Provenance: each value below was estimated by a machine-learned model emulating the named method, and none was calculated or measured. Some random noise has been added.

System: Cd on Si(001) with one zirconium atom in an interstitial position at the interface (remark: an idealized interface); functional: ML-r2SCAN; dopant segregation energy: -1.8 eV.
In the case of an extra titanium atom between lattice sites placed at the WSi2 (MoSi2 type)-on-SiGe(001) interface (remark: an idealized interface), the dopant segregation energy from ML-r2SCAN is about -2.45 eV.
Using ML-r2SCAN, we find that the minimum segregation energy (interface minus semiconductor interior, at the most favourable site) for the Sn/SiGe(110) heterointerface hosting scandium at an interstitial site (remark: an idealized interface) is -1.7 eV.
The ML-r2SCAN segregation energy (dopant energy at the best interface site minus that inside the semiconductor) for the N_i defect at the interface of W (bcc) on Ge(111) (remark: an idealized interface) is -1.72 eV.
What does ML-r2SCAN give for the segregation energy (minimum dopant energy over interface sites minus its energy within the semiconductor) of the Zn_i defect at the plane of contact between a-HfO1.22N0.52 and SiGe(001) (remark: an idealized interface; a learned potential made the glass)? -1.4 eV.
Density functional theory with ML-r2SCAN puts the best-site segregation energy for an interface between TiN and Si(001) containing zinc on a host lattice site (remark: an idealized interface) at -2.2 eV.
For arsenic on the Si sublattice at the buried interface of TaIr3-covered Si(110) (remark: an idealized interface), the interfacial dopant segregation energy expected from ML-r2SCAN is about -0.8 eV.
Next is a single chromium interstitial at the a-HfO1.22N0.52/SiGe(001) interface (remark: an idealized interface; a learned potential made the glass), where ML-r2SCAN puts the dopant segregation energy (best interface site relative to the semiconductor interior, negative if the interface is preferred) at about -0.6 eV.
Modelling substitutional carbon in the interfacial region of Zr3In (relaxed from COD 1539279)/Si(001) (remark: an idealized interface) with ML-r2SCAN, one finds that the interface segregation energy (lowest-energy interface site minus semiconductor bulk site) is -1.1 eV.
Estimated best-site segregation energy for the nitrogen interstitial at the interface that Ge(110) forms with NiSi (remark: an idealized interface) (ML-r2SCAN): -1.77 eV.
For a system consisting of a single boron atom replacing Si at the boundary between SiGe(110) and a film of Nb3Ge (remark: an idealized interface), the ML-r2SCAN energy of segregation (dopant at the optimal interface site minus dopant in the semiconductor) is about -0.3 eV.
The bulk-to-interface transfer energy (dopant energy at the best interface site minus that in the semiconductor) for the nickel interstitial at the boundary between Si(111) and a film of LaGe (remark: an idealized interface), according to ML-r2SCAN, is about -1.27 eV.
This section concerns an interstitial ruthenium atom at the Si(111) face beneath a layer of Mo3Ge (remark: an idealized interface), whose best-site segregation energy in ML-r2SCAN is -2.5 eV.
For reference, the ML-r2SCAN best-site segregation energy (interface minus semiconductor interior) for the Al_i defect at the SiGe(110) face beneath a layer of PtSi (MnP type) (remark: an idealized interface) is -3.2 eV.
The energy of segregation (dopant at the optimal interface site minus dopant in the semiconductor) obtained with ML-r2SCAN for one manganese atom in an interstitial position at the buried interface of In (body-centred tetragonal)-covered Si(110) (remark: an idealized interface) is -1.0 eV.
For the Bi_Si substitutional defect sitting between the ScPt3 film and the Si(001) surface (remark: an idealized interface), the ML-r2SCAN interface segregation energy is -1.0 eV.
The entry for arsenic on the Si sublattice at the boundary between Si(001) and a film of Be5Au (relaxed from COD 1510596) (remark: an idealized interface) records the ML-r2SCAN interface segregation energy (referenced to the dopant inside the semiconductor, negative if the best interface site attracts it) as about -0.7 eV.
Going by ML-r2SCAN, the interface segregation energy (referenced to the dopant inside the semiconductor, negative if the best interface site attracts it) for the Pd_i defect placed at the ZrC-on-SiGe(001) interface (remark: an idealized interface) should be about -2.39 eV.
